| crystal | space group | system | functional | result |
|---|---|---|---|---|
| Pt3Cu3Au2 | #47 | - | ML-DFT-r2SCAN | interband imaginary permittivity ε″ at 0.5 eV 70 |
| SrHfF6 | #67 | (151) slab | ML-DFT-r2SCAN | energy of occupied surface states above the valence band maximum 0.410 eV |
| Ba2PdCa4Ru3 | P63/m | - | ML-DFT-r2SCAN | ħω_p (max) 3.05 eV |
| Sc2Pt2Bi | #15 | - | ML-r²SCAN+rVV10 | ħω of the lowest plasmon 13.1 eV |